Surrogate-model predictions

R-3m Y2C(10-14) on P6/mmm NbAu2(10-11) | surrogate r2SCAN+rVV10 | work of separation: 2.8 J/m²
Co2B(101) (I4/mcm)/GdVO4(110) (I41/amd) junction | surrogate r2SCAN+rVV10 (remark: this method failed a lab check: work of separation) | work of separation: 1.2 J/m²
Pm-3m HfRu(111) on F-43m AlSb(111)B | surrogate r2SCAN+rVV10 (remark: this method failed a lab check: work of separation) | work of separation: 3.8 J/m²
TlCl(100) (Pm-3m)/Cu3TaSe4(110) (P-43m) junction | surrogate r2SCAN+rVV10 | work of separation: 0.5 J/m²
I41/amd Mo2N(101) on Fm-3m CdF2(111) | surrogate r2SCAN+rVV10 (remark: this method failed a lab check: work of separation) | work of separation: 1.8 J/m²
CdCN2(11-20) (R-3m)/Cu2HgSiS4(010) (Pmn21) junction | surrogate r2SCAN+rVV10 | work of separation: 0.6 J/m²
Im-3m W(110) on R-3m Ca2AsI(10-14) | surrogate r2SCAN+rVV10 (remark: this method failed a lab check: work of separation) | work of separation: 1.5 J/m²
La(0001) (P63/mmc)/NaRhO2(0001) (R-3m) junction | surrogate r2SCAN+rVV10 (remark: this method failed a lab check: work of separation) | work of separation: 1.5 J/m²
NbGa3(001) (I4/mmm)/TiO(201) (C2/m) junction | surrogate r2SCAN+rVV10 | work of separation: 2.3 J/m²
TiSi2(001) (Cmcm)/Ba2PbO4(110) (I4/mmm) junction | surrogate r2SCAN+rVV10 (remark: this method failed a lab check: work of separation) | work of separation: 2.3 J/m²
Pb2OClF(010) (Cmme)/FeP2(101) (Pnnm) junction | surrogate r2SCAN+rVV10 | work of separation: 0.7 J/m²
Al(111)–B-terminated CuAl2-type W2B(001) interface | surrogate r2SCAN+rVV10 (remark: this method has passed no lab check, and failed one on pairs that react) | work of separation: 3 J/m²